Surrogate-model predictions

film of NbC(100) [Fm-3m] on BaTiO3(100) [Amm2] by ML-predicted r2SCAN+rVV10 (remark: this method failed a lab check: work of separation) → work of separation 1.35 J/m2
film of Ba3Nb2O8(01-12) [R-3m] on AlInAs2(112) [P-4m2] [zincblende (110)] by ML-predicted r2SCAN+rVV10 → work of separation 1.18 J/m2
Fd-3m Ge(111) on P63/mmc ScAl3C3(0001) by ML-predicted r2SCAN+rVV10 → work of separation 1.77 J/m2
Cmcm TiSi2(001) on Pnma MoGe2(101) by ML-predicted r2SCAN+rVV10 → work of separation 2.54 J/m2
film of IrO2(110) [P42/mnm] on Ba2BiSbO6(01-12) [R-3] by ML-predicted r2SCAN+rVV10 (remark: this method failed a lab check: work of separation) → work of separation 1.26 J/m2
film of BN(0001) [P63/mmc] on Ba4As2O(001) [I4/mmm] by ML-predicted r2SCAN+rVV10 → work of separation 0.3 J/m2
film of TmAu(100) [Pm-3m] on Zn3P2(001) [P42/nmc] by ML-predicted r2SCAN+rVV10 (remark: this method failed a lab check: work of separation) → work of separation 2.31 J/m2
film of Co2MnAl(111) [Fm-3m] on NiSb(10-10) [P63/mmc] by ML-predicted r2SCAN+rVV10 → work of separation 2.87 J/m2
film of SrSn(010) [Cmcm] on ZnO(10-10) [P63mc] by ML-predicted r2SCAN+rVV10 (remark: this method failed a lab check: work of separation) → work of separation 1.68 J/m2
film of Ti4O5(101) [I4/m] on RuAl(110) [Pm-3m] by ML-predicted r2SCAN+rVV10 → work of separation 4.16 J/m2
film of Mo2B(001) [I4/mcm] on BaCO3(101) [Pnma] by ML-predicted r2SCAN+rVV10 (remark: this method failed a lab check: work of separation) → work of separation 0.79 J/m2
film of CuAlO2(01-12) [R-3m] on Ge(110) [Fd-3m] by ML-predicted r2SCAN+rVV10 → work of separation 0.69 J/m2
film of YB4(110) [P4/mbm] on HfRu(110) [Pm-3m] by ML-predicted r2SCAN+rVV10 → work of separation 4.02 J/m2
film of NiSb(10-11) [P63/mmc] on MoS2(0001) [P63/mmc] by ML-predicted r2SCAN+rVV10 (remark: this method failed a lab check: work of separation) → work of separation 1.01 J/m2
P-3m1 PtSe2(0001) on Pm-3m NbIr3(111) by ML-predicted r2SCAN+rVV10 → work of separation 1.92 J/m2
film of Ta(110) [Im-3m] on TaIr3(111) [Pm-3m] by ML-predicted r2SCAN+rVV10 → work of separation 5.67 J/m2
film of KAgO(110) [I4/mmm] on Lu2WO6(001) [P2/c] by ML-predicted r2SCAN+rVV10 → work of separation 1.14 J/m2
R-3c LaAlO3(0001) on R-3 NaBiO3(0001) by ML-predicted r2SCAN+rVV10 → work of separation 0.91 J/m2
film of YRh2(111) [Fd-3m] on YbIn(110) [Pm-3m] by ML-predicted r2SCAN+rVV10 → work of separation 2.7 J/m2
Pm-3m ThTe(100) on R-3m Bi2Te2Se(0001) by ML-predicted r2SCAN+rVV10 (remark: this method failed a lab check: work of separation) → work of separation 2.77 J/m2
film of CdSnP2(110) [I-42d] on PrSF(001) [P4/nmm] by ML-predicted r2SCAN+rVV10 → work of separation 0.62 J/m2
film of Cr3Si(100) [Pm-3n] on LaTe(100) [Fm-3m] by ML-predicted r2SCAN+rVV10 → work of separation 2.45 J/m2
Pm-3m RuAl(100) on P42/mnm MoO2(001) by ML-predicted r2SCAN+rVV10 → work of separation 3.17 J/m2
Fm-3m Co2MnSi(211) on Pm-3m Pd3Sn(111) by ML-predicted r2SCAN+rVV10 → work of separation 3.37 J/m2
Fd-3m YNi2(110) on P-3m1 Ti2O(10-10) by ML-predicted r2SCAN+rVV10 → work of separation 4.15 J/m2
film of Ru(10-11) [P63/mmc] on Ti3O(0001) [P-31c] by ML-predicted r2SCAN+rVV10 → work of separation 6.37 J/m2
film of Nb3Pt(111) [Pm-3n] on NbAu2(10-10) [P6/mmm] by ML-predicted r2SCAN+rVV10 → work of separation 4.9 J/m2
film of Mn3Ga(001) [I4/mmm] on GeTe(100) [Fm-3m] by ML-predicted r2SCAN+rVV10 (remark: this method failed a lab check: work of separation) → work of separation 2.2 J/m2
film of Tl(0001) on NbSi2(0001) by ML-predicted r2SCAN+rVV10 (remark: this method has passed no lab check, and failed one on pairs that react) → work of separation 1.51 J/m2
film of KAlF4(001) [P4/mbm] on LiTa3O8(110) [C2/c] by ML-predicted r2SCAN+rVV10 → work of separation 0.21 J/m2
film of Cu3Au(111) on Ti2N(101) by ML-predicted r2SCAN+rVV10 (remark: this method has passed no lab check, and failed one on pairs that react) → work of separation 2.91 J/m2
film of AgCl(100) [Fm-3m] on ZnSe2(100) [Pa-3] by ML-predicted r2SCAN+rVV10 → work of separation 0.49 J/m2